Estimates for ideal, clean interfaces

compound	functional	remark	work of separation [J/m²]
film of tetragonal TaTe4 (100) on cubic CaO (100)	surrogate r²SCAN+rVV10	this method failed a lab check: work of separation	0.41
film of cubic BaMoO3 (100) on orthorhombic Bi2TeO5 (100)	surrogate r²SCAN+rVV10	this method failed a lab check: work of separation	1.36
film of hexagonal Nb5N6 (0001) on fcc Rh (111)	surrogate r²SCAN+rVV10	-	2.74
film of cubic ZrN (100) on B2 TbMg (100)	surrogate r²SCAN+rVV10	-	2.19